Estimates, from a fitted model

# ML-estimated a lattice parameter [Å]; ML-estimated average volume per atom [Å³ per atom]; ML-estimated total thermal conductivity [W/(m K)]; ML-estimated shear modulus [GPa]; ML-estimated bulk modulus B [GPa]
tetragonal NaN (space group I41/acd, No. 142) is 4.57 14.7 6.6 19.5 31.7
Er2MnSi2Ru5 (space group P4/mbm) is 8.1 15.6 11.4 84 187
tetragonal Co18Ce3S16As (space group I4/mmm, No. 139) is 7.5 14.7 2.89 63 115
hexagonal Lu11.52PdCd1.48 (space group P63/mmc, No. 194) is 7.6 27 12.8 30.2 59
rhombohedral MoMn3O6 (space group R-3, No. 148) is 7.9 11.9 2.49 44.5 122
BaAsAuF10 (space group P-62m) is 8.8 15.8 0.86 8.7 19.1
cubic AuIn3 (space group Im-3m, No. 229) is 7.4 23 35.1 14.7 60
tetragonal Li2Eu1.65K0.35Ta3O10 (space group I4/mmm, No. 139) is 3.92 12.5 2.35 77 130
rhombohedral MnNaS2 (space group R3m, No. 160) is 3.69 19.3 2.39 23.6 44.8
hexagonal WPt3 (space group P63/mmc, No. 194) is 4.87 14.9 20.5 119 293
tetragonal CdNi2La2 (space group P4/mbm, No. 127) is 7.6 22 13.2 22.9 59
hexagonal CuNb4S11 (space group P6322, No. 182) is 7.1 18.8 2.81 35.3 86
cubic RhLi2NaF6 (space group Fm-3m, No. 225) is 7.0 11.3 1.82 28.3 51
trigonal GaSrGeH (space group P3m1, No. 156) is 4.23 19.6 4.18 39.5 49.9
cubic Pd2InY (space group Fm-3m, No. 225) is 6.6 19.0 26.6 35.2 107
Fe4.15Ni4.85S8 (space group Fm-3m) is 7.6 15.2 6.6 42.2 92
Ca3.4Nd0.6Bi3 (space group I-43d) is 9.7 32 0.97 24.2 41.4
cubic BiCe3I3 (space group I4132, No. 214) is 12.3 37 0.62 14.8 29.8
rhombohedral MnGeF6 (space group R-3, No. 148) is 5.28 13.2 2.96 24.3 18.2
LiGe2Ga (space group Fm-3m) is 7.5 18.8 6.1 31.7 54
DyAgO2 (space group Fm-3m) is 3.62 16.4 5.3 34.1 117
tetragonal Ag2MnSr2Se2O2 (space group I4/mmm, No. 139) is 4.15 18.6 1.36 33.7 64
tetragonal BiYbK (space group P4/nmm, No. 129) is 5.20 37 1.35 13.6 23.3
trigonal Gd2CSe2N2 (space group P-3m1, No. 164) is 5.17 21 3.75 22.9 64